Estimates, from a fitted model

Table. ML-estimated elastic constant C11 [GPa].
Ni₃Bi: 200
Mn₃Dy₃Ce₂Si: 89
Al₀.₅Sc₀.₅N: 324
Ni₀.₃₃Au₀.₆₇: 220
HgSnBr₃: 21.8
ZrEuKO₄ (P4̄2₁m, #113): 196
RuSmF₆: 52
Fe₀.₉₈Ni₃.₀₂: 243
Pt₀.₇V₀.₃: 390
MgBrF: 99
Ni₀.₉₆Rh₀.₀₄: 265
GaRbSe₂: 46.2
NiNaCl₃: 44.5
cesium cadmium triiodide: 24.2
Ga₃Na₃N₄: 189
Re₇Fe₃: 486
Fe₀.₀₅Ni₀.₉₅: 257
Pd₂AlMn: 157
Cu₀.₉₇Ag₀.₀₃: 170
Y₂VO₈As: 249
CuN: 126
Mn2Zn: 148
Co5.62Mo7.38: 373
Ir₃Ga₆.₁Te₀.₉: 212
Mo₃Bi₇: 94
Al₀.₈Co₆.₃₂W₀.₇₀₄Mo₀.₁₇₆: 280
Re0.92Ru0.08: 603
SrCs2O2: 73
In₂Ho₃: 96
Sc₂NaCl₃O₈: 73
Mg₀.₀₈Cd₀.₉₂Se: 69
Mo₃Sb₃.₈₅Te₃.₁₅: 166